## TiRe on GaN(0001)
ML-r2SCAN meta-GGA results
interface energy: 1.23 J/m²

## gallium nitride (0001)–ScRh interface
ML-r2SCAN meta-GGA results
interface energy: 1.24 J/m²